Predictions of a model fitted to DFT for materials that may not exist (not first-principles results)

We ran ML-r2SCAN on PtCoO3 (#167) and found that its static dielectric constant κ is 14.8.

We ran ML-r2SCAN and HSE06 on TlFe2S3 (#11) and found that its static dielectric constant κ is 18.7.

We ran ML-r2SCAN+U+rVV10 and HSE06 on Sr3CuMnO6 (C2/c) and found that its static dielectric constant κ is 12.7.

When Na2BSeO4F3 (P-1) is calculated with ML-r2SCAN, the static dielectric constant κ is 4.98.

We ran ML-r2SCAN on HfSiOS3 (Cmmm) and found that its static dielectric constant κ is 11.4.

We ran ML-r2SCAN and r2SCAN+rVV10 on BaSb2TeS2 (#12) and found that its static dielectric constant κ is 31.5.

When LaMg2O2(PO4) (#62) is calculated with ML-r2SCAN, the static dielectric constant κ is 12.0.

We ran ML-r2SCAN on CrScTeO6 (P-31c) and found that its static dielectric constant κ is 13.9.